1. CsMnN in P4/nmm, tetragonal: ML-r2SCAN+rVV10 and HSE06 optical dielectric constant 6.1
2. amorphous SiO₂/HfO₂ with a mixed-oxide dipole layer (75% V, 25% Sc): ML-DFT-r2SCAN (remark: a learned potential made the glass; this method failed a lab check; the HfO2 is largely crystalline) ΔV_th -0.18 V
3. Pnnm OsSb2(110) on F-43m GaSb(110), fit 2: ML-r2SCAN+rVV10 with HSE06 band edges VBO (OsSb₂ − GaSb) -0.7 eV
4. Pd(111) on TiB(210) (FeB structure): ML-r2SCAN+rVV10 (remark: this method failed a lab check) work of interfacial separation per unit area 4.6 J/m²